Task: estimate the ML-r²SCAN+rVV10 result for LiHgNbS<sub>4</sub> [I-4].
Answer: bulk modulus 26.7 GPa

Task: estimate the ML-PBEsol result for Nb<sub>2</sub>Si<sub>6</sub>Ge<sub>5</sub>Ir<sub>12</sub> [R3m].
Answer: bulk modulus 223 GPa